Machine-learning estimates, not calculations

cubic VRh3(100) on tetragonal InGaSb2(100) [zincblende (110)]; ML-estimated r2SCAN+rVV10 (remark: this method failed a lab check: work of separation); work of separation per unit area: 2.8 J m⁻²
Pm-3m TiTc(100) on Fm-3m LaSe(100); ML-estimated r2SCAN+rVV10; work of separation per unit area: 2.4 J m⁻²
trigonal tantalum hemicarbide (0001) on tetragonal zinc cyanamide (110); ML-estimated r2SCAN+rVV10 (remark: this method failed a lab check: work of separation); work of separation per unit area: 1.8 J m⁻²
I4/mmm In(101) on Pm-3m BaMoO3(100); ML-estimated r2SCAN+rVV10; work of separation per unit area: 1.2 J m⁻²
Fm-3m InTe(100) on Pm-3m ZrIr3(100); ML-estimated r2SCAN+rVV10; work of separation per unit area: 2.6 J m⁻²
hexagonal scandium diboride (10-11) on cubic lanthanum aluminate (110); ML-estimated r2SCAN+rVV10 (remark: this method failed a lab check: work of separation); work of separation per unit area: 2 J m⁻²
cubic V3Ge(111) on rhombohedral RbLuS2(0001); ML-estimated r2SCAN+rVV10 (remark: this method failed a lab check: work of separation); work of separation per unit area: 0.3 J m⁻²
monoclinic tantalum diantimonide (20-1) on tetragonal Cu2HgSiTe4(110); ML-estimated r2SCAN+rVV10 (remark: this method failed a lab check: work of separation); work of separation per unit area: 0.7 J m⁻²
orthorhombic scandium monosilicide (010) on orthorhombic BaCu2Se2(001); ML-estimated r2SCAN+rVV10 (remark: this method failed a lab check: work of separation); work of separation per unit area: 2.3 J m⁻²
Pm-3m CuAu3(110) on P-3m1 PtSe2(0001); ML-estimated r2SCAN+rVV10; work of separation per unit area: 1.1 J m⁻²
cubic titanium nitride (100) on tetragonal tetrapalladium sulfide (100); ML-estimated r2SCAN+rVV10; work of separation per unit area: 2.2 J m⁻²
I41md NbP(103) on P-3m1 Ta2C(10-10); ML-estimated r2SCAN+rVV10; work of separation per unit area: 4.4 J m⁻²